A fitted model's guesses (not first-principles results)

We ran ML-r²SCAN+rVV10 with HSE06 band edges on F on Te's site in Mg2Cd2Te3Se in C2 (in the growth that favours it most) (remark: further charges may be stable) and found that its formation energy for E_F in the middle of the band gap is 1.64 eV.
When rhombohedral RbLaO2(10-14)/monoclinic As2Te3(001) is calculated with ML-r²SCAN+rVV10 (remark: this method failed a lab check), the interface separation energy is 0.56 J/m².
We ran ML-r²SCAN on a neutral titanium vacancy in TiFe2Pt3 in No. 47 (Ti-rich regime) and found that its energy of formation is 2.89 eV.
When the manganese self-interstitial in Ga2MnSe4 in No. 62 is calculated with ML-HSE (remark: further charges may be stable), the charge-state transition level (0/-1) referenced to the VBM is 2.17 eV.
We ran ML-r²SCAN on the (103) surface plane of Ti5Si4 in No. 92 and found that its work function φ is 4.19 eV.
When a PtTe contact to Ge(111) is calculated with ML-r²SCAN, the interfacial energy γ is 0.20 J/m².
When a neutral oxygen vacancy in double perovskite LiLa2SbO6 (O-rich regime) is calculated with ML-r²SCAN, the energy of formation is 4.32 eV.
When Si0.5Ge0.5/Si0.71875Ge0.28125 on Si0.28125Ge0.71875(110) is calculated with ML-HSE06+SOC (remark: this method failed a lab check), the conduction band lineup (Si0.71875Ge0.28125 measured from Si0.5Ge0.5) is -0.16 eV.
When interstitial barium diffusion in Ba5SrS6 in No. 12 (ion charge: 2, path: the easiest) is calculated with ML-HSE06 on a learned potential's paths, the migration energy is 0.92 eV.
We ran ML-r²SCAN on the crystalline Pt3ZrN4–a-HfO2 interface, with 2 O/nm² at the interface (remark: a learned potential made the glass) and found that its work of separation with slabs frozen at the interface geometry is 3.06 J/m².
We ran ML-r²SCAN on the (010) surface plane of KLiZn3O4 in No. 8 and found that its specific surface energy is 0.97 J/m².
When the NbC(100)/single-layer InSe junction is calculated with ML-r²SCAN+rVV10, the unrelaxed interfacial cleavage energy is 0.53 J/m².
We ran ML-r²SCAN on amorphous Al0.76Mg0.18Si0.06O1.44 (remark: a learned potential made the glass) and found that its E_form is -3.07 eV/atom.
When nitrogen on the oxygen site in Ca2PO3N in No. 62 (optimal growth conditions for forming the defect) is calculated with ML-r²SCAN with HSE06 band edges (remark: further charges may be stable), the formation energy for E_F in the middle of the band gap is 0.04 eV.
We ran ML-r²SCAN on TbTi2Ga4 in No. 139 and found that its shear elastic modulus is 64 GPa.
When Sn2PbSe3O15 in No. 62 is calculated with ML-r²SCAN, the conduction-band effective mass is 0.51 m0.
We ran ML-r²SCAN+rVV10 on amorphous Ge0.36As0.22Se0.42 (remark: a learned potential made the glass) and found that its E_form is -0.08 eV/atom.
We ran ML-r²SCAN on a neutral germanium vacancy in Cr2ZnGe in No. 194 (Ge-rich regime) and found that its energy of formation is 1.75 eV.
When an orthorhombic Sb2Se3(100)/orthorhombic CaSO4(001) heterostructure is calculated with ML-r²SCAN+rVV10 with HSE06 band edges, the valence band lineup (Sb2Se3 measured from CaSO4) is 2.81 eV.
When LaAl0.25Ga0.75O3/PbSnO3 on Sr0.5Pb0.5TiO3(001) is calculated with an ML model of a dielectric-dependent hybrid+SOC (remark: this method failed a lab check), the valence band lineup (LaAl0.25Ga0.75O3 measured from PbSnO3) is -0.54 eV.
We ran ML-r²SCAN on Al40Zn32MoRu7 in No. 123 and found that its ω_p is 3.08 eV.
When amorphous Ga0.04Ge0.25Si0.15Te0.25Se0.31 is calculated with ML-r²SCAN+D3 (remark: a learned potential made the glass), the E_form is -0.12 eV/atom.
We ran ML-r²SCAN on the (110) surface plane of Ge3Ru in No. 47 and found that its CO adsorption energy (r2SCAN) is -1.33 eV.
We ran ML-r²SCAN+rVV10 on KGaF4 in No. 145 and found that its shear elastic modulus is 16.7 GPa.
We ran ML-r²SCAN+rVV10 on H10C16S2N7 in P21 and found that its bulk modulus is 12.5 GPa.
We ran ML-r²SCAN on the (100) surface of CdSr3Ti4O12 in I4mm (from the bulk band edges) and found that its E_vac − E_VBM is 6.05 eV.
When AlV3P2PdW in No. 74 is calculated with ML-r²SCAN, the bulk modulus is 185 GPa.
We ran ML-r²SCAN+U on TaTi2VFe2O12 in Fdd2 and found that its shear elastic modulus is 80 GPa.
When amorphous Hf0.79Y0.11La0.1O1.9 is calculated with ML-r²SCAN with HSE06's shift (remark: a learned potential made the glass; this method failed a lab check), the estimated optical band gap (Tauc) is 5.52 eV.
We ran ML-r²SCAN+rVV10 with HSE06 band edges on a trigonal MgCl2(0001)/ZnSb2(001) [P43212] heterostructure and found that its valence band lineup (MgCl2 measured from ZnSb2) is -4.40 eV.
We ran ML-r²SCAN+U on a neutral oxygen vacancy in MoZr2O5 in No. 2 (O-rich regime) and found that its energy of formation is 5.76 eV.
When a neutral N vacancy in ZrTi8V4In6N7 in C2/c (N-rich) is calculated with ML-r²SCAN, the energy of formation is 3.77 eV.